Compound	Space group	Functional	Speed of longitudinal sound waves [km/s]
Gd$_{2}$Mn$_{2}$TeWO$_{12}$	P$\bar{1}$	ML-r2SCAN+U	5.48
AgTiSc$_{2}$LiSe$_{6}$	P4mm	ML-r2SCAN	4.20
manganese chromium selenide MnCr$_{4}$Se$_{8}$	R$\bar{3}$m	ML-r2SCAN+rVV10	3.93
praseodymium gallium nitride Pr$_{4}$GaN$_{3}$	P6$_{3}$/mmc	ML-r2SCAN	4.97
AgRh(WO4)2	C2/m	ML-r2SCAN	4.18
La-Co-Rh compound La$_{12}$Co$_{5}$Rh	C2/m	ML-r2SCAN	2.41
SrPd2Al3	Cmcm	ML-r2SCAN	5.18
Zr-Al-Pb compound Zr$_{5}$AlPb$_{3}$	P6$_{3}$/mcm	ML-r2SCAN	4.65
PbBi$_{3}$GaLaBa$_{2}$	Pmmn	ML-r2SCAN+rVV10	2.79
RbInSiO4	R-3	ML-r2SCAN	4.30
hafnium zirconium silicide Hf$_{2}$ZrSi$_{3}$	Amm2	ML-r2SCAN	5.81
Zr3NiMoC5	C2/m	ML-r2SCAN	7.99